formula & functional & remark & energy of formation ΔEf [eV per atom] \\
\hline
a-Hf₀.₆₂Ti₀.₂₈Ge₀.₁O₂ & ML-r2SCAN+rVV10 & a learned potential made the glass & -3.42 \\
amorphous Te49Zr37Y7Sn7 oxide & ML-r2SCAN+rVV10 & a learned potential made the glass & -2.27 \\
a-Sc₀.₅₈Zr₀.₃₅Sr₀.₀₇O₁.₆₄ & ML-r2SCAN+rVV10 & a learned potential made the glass & -3.71 \\
a-Si₀.₆₇Ca₀.₃₃OxNy (N/(N+O) = 0.19) & ML-r2SCAN+rVV10 & a learned potential made the glass & -2.74 \\
a-Lu₀.₄₇Ti₀.₄₄Al₀.₀₉O₁.₇₂ & ML-r2SCAN+rVV10 & a learned potential made the glass & -3.55 \\
amorphous Zr63Si21Ta16 & ML-r²SCAN & a learned potential made the glass & -0.28 \\
a-Sn₀.₇₆W₀.₁₃Al₀.₁₁O₂.₀₇₅ & ML-r2SCAN+rVV10 & a learned potential made the glass & -1.93 \\
a-Si₀.₆₂C₀.₃₈ (2.944 g/cm3) & ML-r2SCAN+rVV10 & a learned potential made the glass & 0.19 \\
a-Zr₀.₄₄Ti₀.₄₁Ba₀.₁₅O₁.₈₅ & ML-r2SCAN+rVV10 & a learned potential made the glass & -3.50 \\
a-As₂₃Bi₄₇S₉Se₂₁ & ML-r2SCAN+rVV10 & a learned potential made the glass & -0.12 \\
a-Hf₀.₆₁Bi₀.₂Sc₀.₁₉O₁.₈₀₅ & ML-r2SCAN+rVV10 & a learned potential made the glass & -3.31 \\
a-Nb₀.₅La₀.₅O₂ & ML-r2SCAN+rVV10 & a learned potential made the glass & -3.36 \\
a-Ge₄₅In₁₇S₂₅Se₁₃ & ML-r2SCAN+rVV10 & a learned potential made the glass & -0.18 \\
a-C-Si-H (40 at.% Si and 10 at.% H, balance C, 1.958 g/cm3) & ML-r2SCAN+rVV10 & a learned potential made the glass & 0.32 \\
amorphous Fe73Hf13P14 & ML-r²SCAN & a learned potential made the glass & -0.15 \\
a-B₀.₃₇Zn₀.₃₆Sn₀.₂₇O₁.₄₅₅ & ML-r2SCAN+rVV10 & a learned potential made the glass & -1.99 \\
amorphous Si82Cu11La7 oxynitride with 35% N & ML-r2SCAN+rVV10 & a learned potential made the glass & -2.19 \\
a-Ti₀.₄₁Zr₀.₃₂La₀.₂₇O₁.₈₆₅ & ML-r2SCAN+rVV10 & a learned potential made the glass & -3.60 \\
a-H₆Y₉₄ (3.152 g/cm3) & ML-r2SCAN+rVV10 & a learned potential made the glass & 0.13 \\
a-Zn₀.₅₈Sn₀.₃₁In₀.₁₁O₁.₃₆₅ & ML-r2SCAN+rVV10 & a learned potential made the glass & -1.67 \\
a-Al₀.₅₇Li₀.₄₃O₁.₀₇ & ML-r2SCAN+rVV10 & a learned potential made the glass & -2.93 \\
B₃₃Hf₁₄Zr₅₃ amorphous alloy & ML-r²SCAN & a learned potential made the glass & -0.24 \\
a-Ta₀.₇₂Al₀.₁₄Ga₀.₁₄O₂.₂₂ & ML-r2SCAN+rVV10 & a learned potential made the glass & -2.93 \\
Ag₁₀Al₁₁Co₇₉ amorphous alloy & ML-r²SCAN & a learned potential made the glass & 0.11 \\
Al₅La₂₆Si₂₃W₄₆ amorphous alloy & ML-r²SCAN & a learned potential made the glass & 0.01 \\
a-As₃₆Hf₂₆Sb₁₈Se₂₀ & ML-r2SCAN+rVV10 & a learned potential made the glass & -0.61 \\
amorphous Hf60La40 oxide & ML-r2SCAN+rVV10 & a learned potential made the glass & -3.77 \\
a-Si₀.₄₉Ca₀.₄₂Ti₀.₀₉O₁.₅₈ & ML-r2SCAN+rVV10 & a learned potential made the glass & -3.20 \\
amorphous tantalum lead aluminum oxide (Pb/(Ta+Pb+Al) = 0.2, Al/(Ta+Pb+Al) = 0.19) & ML-r2SCAN+rVV10 & a learned potential made the glass & -2.85 \\
a-Ta₀.₆₁Ti₀.₂₂Ga₀.₁₇O₂.₂₂ & ML-r2SCAN+rVV10 & a learned potential made the glass & -2.94 \\
a-Si₀.₅Ca₀.₃₁Al₀.₁₉OxNy (N/(N+O) = 0.3) & ML-r2SCAN+rVV10 & a learned potential made the glass & -2.58 \\
a-Si₀.₈₃Zn₀.₁₁Ta₀.₀₆O₁.₉₂ & ML-r2SCAN+rVV10 & a learned potential made the glass & -2.86 \\